ML-r²SCAN+rVV10 shifted to the HSE06 gap predicts that monoclinic C₁₂H₁₆Cd₃Sn₂ (No. 15) has a refractive index extrapolated to infinite wavelength of 2.02.
ML-r²SCAN+U predicts that UFe2O6 (P-31m) has a vibrational free energy at 600 K of -49 meV atom⁻¹.
ML-r2SCAN meta-GGA gives trigonal O₆PdSbSc (No. 149) a maximum squared thickness-shear coupling factor of 0.5 %.
ML-r²SCAN+U gives triclinic Co₇F₃₄Fe₆Mn (No. 1) a density-of-states mass of conduction electrons of 15.3 m_e.
ML-r2SCAN meta-GGA predicts that tetragonal CaCoIn₆ (No. 123) has a Poisson's ratio (μ) of 0.314.
ML-r2SCAN meta-GGA gives orthorhombic AlCoIn₆ (No. 38) a DOS at the Fermi level of 0.406 per eV per atom.
ML-r²SCAN with HSE06 band edges gives the point defect S_Cd in orthorhombic Cd₂MgS₃ (No. 43) (in the growth that favours it most) (remark: further charges may be stable) an E_f(q = 0, EF = E_VBM) of 2.21 eV.
ML-r2SCAN meta-GGA predicts that Y3Ge7Ru12Au3 (P4/mmm) has a maximum phonon wavenumber of 284 cm-1.
ML-r2SCAN meta-GGA gives tetragonal BLaSi (No. 109) an rms electron group velocity at EF of 3.91 ×10⁵ m/s.
ML-r²SCAN+rVV10 gives monoclinic Cl₆RuSn (No. 12) a ΔE to next VB (same spin) of 0.317 eV.
ML-r2SCAN meta-GGA predicts that orthorhombic O₄SeSr (No. 64) (at 300 K) has a tunnelling contribution as a percentage of thermal conductivity of 11.3.
ML-r²SCAN+rVV10 gives tetragonal GeIrSr (No. 129) a minimum unscreened plasma energy over polarizations of 3.20 eV.
ML-r²SCAN and r²SCAN+rVV10 predicts that monoclinic AgCs₂I₆In (No. 12) has an ε_ionic of 5.0.
ML-r²SCAN+rVV10 shifted to the HSE06 gap gives monoclinic Br₆PdRu (No. 12) a coefficient of direct absorption for 589 nm light of 20.5 per μm.
ML-r2SCAN meta-GGA gives monoclinic Ag₂Au₈Pd₃TaZn₅ (No. 12) an interband ε2 at 1.25 eV of 37.2.
ML-HSE06 hybrid DFT predicts that monoclinic HLuO₁₂V₄ (No. 14) has an estimated smallest valence-to-conduction band separation at the same k-point of 4.14 eV.